Properties predicted by machine learning for materials that may not exist (not simulated directly)

Cu$_3$Te$_4$H$_3$Pd$_5$ (space group Fmm2) / ML-r2SCAN+rVV10 / predicted band-gap energy: 0.00 eV
MgZnNiPd (space group P63mc) / ML-GGA-PBEsol / intrinsic resistivity at 300 K: 6.7 μΩ-cm
CdZn$_4$Te$_5$ (space group C2/c) / ML-r2SCAN+rVV10 (remark: without LO-TO splitting) / highest phonon wavenumber at q = 0 (without LO–TO splitting): 197 cm⁻¹
K3Sc3ZrS8 (space group R-3m) / ML-r2SCAN+rVV10 / bulk elastic modulus: 49.1 GPa
K$_2$TaV$_3$Te$_4$O$_{21}$ (space group P2$_1$/c) / ML-r2SCAN+U and HSE06 / total (electronic + ionic) dielectric constant: 17.1
TaNi$_2$/BAs (110) Schottky junction / ML-r2SCAN with HSE06 band edges (remark: this method failed a lab check) / Schottky barrier to the conduction band: 1.45 eV
Mn3CdHg2I3O18 (space group R-3m) / ML-r2SCAN meta-GGA / enthalpy of formation: -0.87 eV/atom
Ta(110) on CdF2(111) (fluorite structure) / ML-r2SCAN+rVV10 (remark: this method failed a lab check) / separation work: 1.83 J/m2